Estimates only: a machine-learned model predicted what each named method would give, and no value below is a calculation or measurement. Some random noise has been added.

ML-estimated HSE06 | the nearest-neighbour configuration of interstitial Na and a substitutional Re atom in Ge (Fd-3m) (remark: all defects neutral) | pairwise binding energy | 0.8 eV
Density functional theory with ML-estimated HSE06 puts the pair binding energy (energy of the isolated neutral defects minus that of the neutral pair) for monolayer MoSe2 with S occupying one Se site sitting right next to an adsorbed Ag atom at 0.5 eV.
The ML-estimated r2SCAN+rVV10 functional places the relaxed separation work (lower of the values for leaving the impurity on the film or on the substrate) for the Ti(0001)/rhombohedral trifluoride-type AlF3(01-12) interface after the addition of 7.6e14 Zr atoms per square centimetre (remark: this method failed a lab check: a work of adhesion's change between two substrates) at 0.9 J/m2.
At the ML-estimated HSE06 level, the pair binding energy (energy of the isolated neutral defects minus that of the neutral pair) for the Li_Si substitutional defect immediately neighbouring the Mg_Si substitutional defect in silicon is 2.0 eV.
For the NbAl3 (D022)/Si(111) heterointerface hosting interstitial Pd (remark: an idealized interface), ML-estimated r2SCAN gives the best-site segregation energy as about -1.8 eV.
With ML-estimated r2SCAN+rVV10, the relaxed separation work for the Ir(001)/zircon-type YVO4(100) interface after the addition of Cl at 13.5 atoms per nm² (remark: this method failed a lab check: a work of adhesion's change between two substrates) is about 0.5 J/m².
According to ML-estimated HSE06, the pair binding strength (energy by which the neutral pair lies below its separate neutral constituents) for H at a site normally held by O directly beside an extra O atom between lattice sites in orthorhombic Si2N2O equals 3.53 eV.
For the Au interstitial in the first coordination shell of N on a host lattice site in Ge, the ML-estimated HSE06 pair binding energy (energy of the isolated neutral defects minus that of the neutral pair) is 1.8 eV.
If ML-estimated HSE06 is used for one Be atom in place of a host Ge atom with one Ni atom in place of a host Si atom as its nearest neighbour in SiGe (F-43m) (remark: all defects neutral), the resulting defect-defect binding energy is -0.08 eV.
Density functional theory with ML-estimated HSE06 puts the capture energy (drop in energy on adding one neutral interstitial to the neutral cluster) for the defect in Ge (Fd-3m) made by adding the C_i defect to a vacancy whose nearest neighbours include three Be at about 4.43 eV.
